crystal	symmetry	theory	result
CdBeTe2	Cm	ML-r²SCAN with spin–orbit coupling	SOC-corrected r2SCAN band gap 1.9 eV
Ca3Zr2O7	#42	ML-r²SCAN	phonon free energy at 100 K 58 meV atom⁻¹